Values estimated by a neural network for real and hypothetical materials (not first-principles results).

When BeRuTeO$_{6}$ in C2/c, monoclinic is calculated with ML-r²SCAN (remark: without LO-TO splitting), the highest phonon wavenumber at q = 0 (without LO–TO splitting) is 791 cm^-1.
We ran ML-r2SCAN+U on Sr$_{2}$CrNbO$_{6}$ in P2$_{1}$/c, monoclinic (remark: without LO-TO splitting) and found that its highest phonon wavenumber at q = 0 (without LO–TO splitting) is 835 cm^-1.
We ran ML-r2SCAN+U on ZnSrMoF6 in P312 (remark: without LO-TO splitting) and found that its highest phonon wavenumber at q = 0 (without LO–TO splitting) is 476 cm^-1.
We ran ML-r²SCAN on Lu3Si10Mo3Pt3 in Cm (remark: without LO-TO splitting) and found that its highest phonon wavenumber at q = 0 (without LO–TO splitting) is 456 cm^-1.
We ran ML-r2SCAN+rVV10 on Na$_{3}$TaSeS$_{3}$ in R3m, rhombohedral (remark: without LO-TO splitting) and found that its highest phonon wavenumber at q = 0 (without LO–TO splitting) is 423 cm^-1.
When TaNb$_{2}$AsP$_{6}$O$_{24}$ in R3, rhombohedral is calculated with ML-r²SCAN (remark: without LO-TO splitting), the highest phonon wavenumber at q = 0 (without LO–TO splitting) is 1274 cm^-1.
We ran ML-r2SCAN+U on Cr$_{2}$Ag$_{2}$PdPtF$_{12}$ in C2/c, monoclinic (remark: without LO-TO splitting) and found that its highest phonon wavenumber at q = 0 (without LO–TO splitting) is 602 cm^-1.
When TiFeAlZn in C2 is calculated with ML-r²SCAN (remark: without LO-TO splitting), the highest phonon wavenumber at q = 0 (without LO–TO splitting) is 346 cm^-1.
We ran ML-r²SCAN on SrLi$_{2}$Ca$_{2}$Hf$_{3}$O$_{10}$ in Cc, monoclinic (remark: without LO-TO splitting) and found that its highest phonon wavenumber at q = 0 (without LO–TO splitting) is 780 cm^-1.
When Mg$_{2}$VO$_{4}$ in I4$_{1}$/amd, tetragonal is calculated with ML-PBEsol+U (remark: without LO-TO splitting), the highest phonon wavenumber at q = 0 (without LO–TO splitting) is 767 cm^-1.
When Sc$_{5}$GeO$_{5}$ in C2/m, monoclinic is calculated with ML-r2SCAN+U (remark: without LO-TO splitting), the highest phonon wavenumber at q = 0 (without LO–TO splitting) is 566 cm^-1.
When yttrium metaborate (YB$_{3}$O$_{6}$) in P6$_{3}$/mmc, hexagonal is calculated with ML-r²SCAN (remark: without LO-TO splitting), the highest phonon wavenumber at q = 0 (without LO–TO splitting) is 1518 cm^-1.
We ran ML-r2SCAN+U on Na4Cu3Sb2O10 in Cmcm (remark: without LO-TO splitting) and found that its highest phonon wavenumber at q = 0 (without LO–TO splitting) is 706 cm^-1.
We ran ML-r²SCAN on CuGePTe in Cmce (remark: without LO-TO splitting) and found that its highest phonon wavenumber at q = 0 (without LO–TO splitting) is 367 cm^-1.
When Sr$_{2}$Cd$_{3}$In$_{8}$P$_{2}$ in I4$_{1}$22, tetragonal is calculated with ML-r²SCAN (remark: without LO-TO splitting), the highest phonon wavenumber at q = 0 (without LO–TO splitting) is 252 cm^-1.
When La$_{2}$Hf$_{2}$O$_{5}$Se$_{2}$ in I4/mmm, tetragonal is calculated with ML-r²SCAN (remark: without LO-TO splitting), the highest phonon wavenumber at q = 0 (without LO–TO splitting) is 848 cm^-1.
When USi$_{9}$Te$_{2}$S$_{13}$ in P2$_{1}$/m, monoclinic is calculated with ML-r2SCAN+rVV10 (remark: without LO-TO splitting), the highest phonon wavenumber at q = 0 (without LO–TO splitting) is 609 cm^-1.
We ran ML-r²SCAN on Rb$_{3}$TiF$_{7}$ in P4/mbm, tetragonal (remark: without LO-TO splitting) and found that its highest phonon wavenumber at q = 0 (without LO–TO splitting) is 631 cm^-1.
We ran ML-PBE0 on LiSrCuO$_{2}$ in P$\bar{1}$, triclinic (remark: without LO-TO splitting) and found that its highest phonon wavenumber at q = 0 (without LO–TO splitting) is 660 cm^-1.
When Ge$_{2}$SeCl$_{2}$ in R3m, rhombohedral is calculated with ML-r2SCAN+rVV10 (remark: without LO-TO splitting), the highest phonon wavenumber at q = 0 (without LO–TO splitting) is 242 cm^-1.
We ran ML-r2SCAN+U on InGa$_{2}$Fe$_{3}$F$_{18}$ in P$\bar{1}$, triclinic (remark: without LO-TO splitting) and found that its highest phonon wavenumber at q = 0 (without LO–TO splitting) is 655 cm^-1.
We ran ML-r²SCAN on Sb$_{2}$As$_{2}$Te$_{3}$ in R$\bar{3}$m, rhombohedral (remark: without LO-TO splitting) and found that its highest phonon wavenumber at q = 0 (without LO–TO splitting) is 196 cm^-1.
When Bi3S4Cl in C2/m is calculated with ML-r2SCAN+rVV10 (remark: without LO-TO splitting), the highest phonon wavenumber at q = 0 (without LO–TO splitting) is 297 cm^-1.
When Na2DyErTi4O12 in Pmc21 is calculated with ML-r²SCAN (remark: without LO-TO splitting), the highest phonon wavenumber at q = 0 (without LO–TO splitting) is 835 cm^-1.